Approximate values from a learned model (not first-principles results)

- amorphous 53.8In2O3-26.2GeO2-20SiO2 (mol%): ML-r2SCAN with HSE06's shift (remark: a learned potential made the glass; this method failed a lab check) predicted E_Tauc 2.7 eV
- amorphous 85.2Nb2O5-14.8HfO2 (mol%): ML-r2SCAN with HSE06's shift (remark: a learned potential made the glass; this method failed a lab check) predicted E_Tauc 4.2 eV
- amorphous 68.4SiO2-31.6Ta2O5 (mol%): ML-r2SCAN with HSE06's shift (remark: a learned potential made the glass; this method failed a lab check) predicted E_Tauc 5.1 eV
- amorphous Al67La18W15 oxide: ML-r2SCAN with HSE06's shift (remark: a learned potential made the glass; this method failed a lab check) predicted E_Tauc 4.5 eV
- amorphous Ge47S43Te10: ML-r2SCAN with HSE06's shift (remark: a learned potential made the glass; this method failed a lab check) predicted E_Tauc 0.9 eV
- amorphous 54SiO2-23.4Al2O3-22.6B2O3 (mol%): ML-r2SCAN with HSE06's shift (remark: a learned potential made the glass; this method failed a lab check) predicted E_Tauc 6.9 eV
- amorphous Si0.62Al0.19Zr0.13B0.06O1.458N0.278: ML-r2SCAN with HSE06's shift (remark: a learned potential made the glass; this method failed a lab check) predicted E_Tauc 4.8 eV
- amorphous 68.4CaO-31.6Al2O3 (mol%): ML-r2SCAN with HSE06's shift (remark: a learned potential made the glass; this method failed a lab check) predicted E_Tauc 5.2 eV
- amorphous Fe36Si15Se49: ML-r2SCAN with HSE06's shift (remark: a learned potential made the glass; this method failed a lab check) predicted E_Tauc 2.0 eV
- amorphous Al0.58Ta0.42O1.126N0.53: ML-r2SCAN with HSE06's shift (remark: a learned potential made the glass; this method failed a lab check) predicted E_Tauc 3.8 eV
- amorphous Al36La26Si19B19 oxide: ML-r2SCAN with HSE06's shift (remark: a learned potential made the glass; this method failed a lab check) predicted E_Tauc 6.4 eV
- amorphous Ti40La40Sc20 oxide: ML-r2SCAN with HSE06's shift (remark: a learned potential made the glass; this method failed a lab check) predicted E_Tauc 4.5 eV
- amorphous Zr0.93La0.07O1.024N0.627: ML-r2SCAN with HSE06's shift (remark: a learned potential made the glass; this method failed a lab check) predicted E_Tauc 3.2 eV
- amorphous Y0.73Mg0.27O1.062N0.202: ML-r2SCAN with HSE06's shift (remark: a learned potential made the glass; this method failed a lab check) predicted E_Tauc 3.5 eV
- amorphous 58.7Al2O3-41.3MgO (mol%): ML-r2SCAN with HSE06's shift (remark: a learned potential made the glass; this method failed a lab check) predicted E_Tauc 5.2 eV
- amorphous Lu18Ge10Se72: ML-r2SCAN with HSE06's shift (remark: a learned potential made the glass; this method failed a lab check) predicted E_Tauc 1.8 eV
- amorphous Si63Zr37 oxynitride with 43% N: ML-r2SCAN with HSE06's shift (remark: a learned potential made the glass; this method failed a lab check) predicted E_Tauc 3.8 eV
- amorphous Ge23Se77: ML-r2SCAN with HSE06's shift (remark: a learned potential made the glass; this method failed a lab check) predicted E_Tauc 1.7 eV
- amorphous B36Ga32Sb19Te13: ML-r2SCAN with HSE06's shift (remark: a learned potential made the glass; this method failed a lab check) predicted E_Tauc 1.0 eV
- amorphous Al0.72Si0.28O1.133N0.338: ML-r2SCAN with HSE06's shift (remark: a learned potential made the glass; this method failed a lab check) predicted E_Tauc 5.2 eV
- amorphous Si51Nb49 oxynitride with 59% N: ML-r2SCAN with HSE06's shift (remark: a learned potential made the glass; this method failed a lab check) predicted E_Tauc 3.1 eV
- amorphous Na72Si28 oxide: ML-r2SCAN with HSE06's shift (remark: a learned potential made the glass; this method failed a lab check) predicted E_Tauc 4.4 eV
- amorphous 49Nb2O5-43.3Al2O3-7.7ZrO2 (mol%): ML-r2SCAN with HSE06's shift (remark: a learned potential made the glass; this method failed a lab check) predicted E_Tauc 4.3 eV
- amorphous Ge51Ti37Ta12 oxide: ML-r2SCAN with HSE06's shift (remark: a learned potential made the glass; this method failed a lab check) predicted E_Tauc 4.6 eV